Estimated by a model fitted to DFT

Within ML-estimated r2SCAN+rVV10, the SrCaGe(001)/GaF3(0001) interface is found to have an ideal work of separation of 2.8 J m-2.

Within ML-estimated r2SCAN+rVV10, the Ti(10-10)/BaZnOS(010) interface (remark: this method failed a lab check: work of separation) is found to have an ideal work of separation of 1.3 J m-2.

Within ML-estimated r2SCAN+rVV10, the CuAl(11-2)/GaSb(110) interface (remark: this method failed a lab check: work of separation) is found to have an ideal work of separation of 1.4 J m-2.

Within ML-estimated r2SCAN+rVV10, the Zr3Ge(100)/PdCu3(100) interface is found to have an ideal work of separation of 3.6 J m-2.

the GeF2(101)/AlGaN2(010) [wurtzite (10-10)] interface was studied in ML-estimated r2SCAN+rVV10, where its ideal work of separation equals 1.2 J m-2.

the SrGa4(103)/Hf3AlN(010) interface was studied in ML-estimated r2SCAN+rVV10, where its ideal work of separation equals 2.9 J m-2.

Within ML-estimated r2SCAN+rVV10, the BaAg5(10-10)/Nb3B4(001) interface is found to have an ideal work of separation of 2.7 J m-2.

the Sc5Ge3(0001)/GdTaO4(010) interface was studied in ML-estimated r2SCAN+rVV10 (remark: this method failed a lab check: work of separation), where its ideal work of separation equals 1.8 J m-2.

Within ML-estimated r2SCAN+rVV10, Mg(0001) on YPO4(100) (zircon structure) (remark: this method failed a lab check: a work of adhesion's change between two substrates) is found to have an ideal work of separation of 0.7 J m-2.

the AlTaO4(010)/PbTe(100) interface was studied in ML-estimated r2SCAN+rVV10, where its ideal work of separation equals 0.7 J m-2.

Within ML-estimated r2SCAN+rVV10, Cmcm HfGe2(021) on Fdd2 Ag2O3(110) (remark: this method failed a lab check: work of separation) is found to have an ideal work of separation of 5.6 J m-2.

Within ML-estimated r2SCAN+rVV10, the HfS2(0001)/wurtzite CuI(10-10) interface is found to have an ideal work of separation of 0.2 J m-2.

Within ML-estimated r2SCAN+rVV10, the Zn2SnO4(001) [spinel (100)]/GaSb(100) interface is found to have an ideal work of separation of 1.5 J m-2.

Within ML-estimated r2SCAN+rVV10, I41/amd ScPO4(100) on Imma Ca3GeO(110) is found to have an ideal work of separation of 1.5 J m-2.

Within ML-estimated r2SCAN+rVV10, the YPt3(100)/Ca2Nb2O7(110) interface (remark: this method failed a lab check: work of separation) is found to have an ideal work of separation of 1.1 J m-2.

Within ML-estimated r2SCAN+rVV10, the NbTe4(111)/La4Ti3O12(0001) interface (remark: this method failed a lab check: work of separation) is found to have an ideal work of separation of 0.4 J m-2.

the CrO2(101)/LaH2(111) interface was studied in ML-estimated r2SCAN+rVV10, where its ideal work of separation equals 3.4 J m-2.

the CaMg2Sb2(0001)/cubic HfO2(111) interface was studied in ML-estimated r2SCAN+rVV10, where its ideal work of separation equals 0.8 J m-2.

the rhombohedral Ga2O3(0001)/trigonal GeO2(10-10) interface was studied in ML-estimated r2SCAN+rVV10, where its ideal work of separation equals 1.8 J m-2.

Within ML-estimated r2SCAN+rVV10, the SnO2(110)/4H SiC(10-10) interface is found to have an ideal work of separation of 2.4 J m-2.

the TiO2(101) [I41/amd]/CuCl(110) interface was studied in ML-estimated r2SCAN+rVV10, where its ideal work of separation equals 0.7 J m-2.

the Be(0001)/VNi3(001) interface was studied in ML-estimated r2SCAN+rVV10, where its ideal work of separation equals 4.6 J m-2.

Within ML-estimated r2SCAN+rVV10, the InF3(0001)/CdBr2(0001) [4H polytype] interface is found to have an ideal work of separation of 0.2 J m-2.

Within ML-estimated r2SCAN+rVV10, the TaRu(110)/KBr(110) interface (remark: this method failed a lab check: work of separation) is found to have an ideal work of separation of 0.7 J m-2.

the V3Si(100)/InSb(100) interface was studied in ML-estimated r2SCAN+rVV10 (remark: this method failed a lab check: work of separation), where its ideal work of separation equals 2.6 J m-2.

the TaB2(10-12)/ScPtSb(110) interface was studied in ML-estimated r2SCAN+rVV10 (remark: this method failed a lab check: work of separation), where its ideal work of separation equals 2.9 J m-2.

the Nb3B4(001)/GdVO4(110) interface was studied in ML-estimated r2SCAN+rVV10 (remark: this method failed a lab check: work of separation), where its ideal work of separation equals 2.1 J m-2.

Within ML-estimated r2SCAN+rVV10, the TbMg(100)/TiSi(001) interface is found to have an ideal work of separation of 2.6 J m-2.

Ba(110) on Mo2B(101) was studied in ML-estimated r2SCAN+rVV10 (remark: this method has passed no lab check, and failed one on pairs that react), where its ideal work of separation equals 2.1 J m-2.

Within ML-estimated r2SCAN+rVV10, P63/mmc Ru(10-11) on I41/amd Sn(110) is found to have an ideal work of separation of 3.2 J m-2.

Sr(001) on Si-ended La2SiO5(010) (X1 oxyorthosilicate structure) was studied in ML-estimated r2SCAN+rVV10 (remark: this method failed a lab check: a work of adhesion's change between two substrates), where its ideal work of separation equals 0.8 J m-2.

the ilmenite-type CaSnO3(0001)/Ba2PCl(0001) interface was studied in ML-estimated r2SCAN+rVV10, where its ideal work of separation equals 0.2 J m-2.